# Properties predicted by machine learning

ML-r2SCAN+rVV10 run on Sr₄Cu₃Bi₉Au₅ in I4/mmm, tetragonal finished: θ_D = 146 K
ML-r2SCAN run on Co₂Pt₃ in I4/mmm, tetragonal finished: minimum plasma frequency = 5.23 eV